Machine-learning estimates for real and hypothetical materials:

formula	space group	system	method	migration barrier [eV]
Sc5SnS4	No. 12	V_S migration, path: the easiest	ML-r²SCAN on a learned potential's paths	2.52